Estimates from a network trained on simulations (not first-principles results)

compound; symmetry; theory; mean lattice thermal conductivity with one isotope of each element at 300 K by the Boltzmann equation in r2SCAN [W/(m K)]
C1 S2 Sn1; Pmc21; ML-r2SCAN+rVV10; 1.90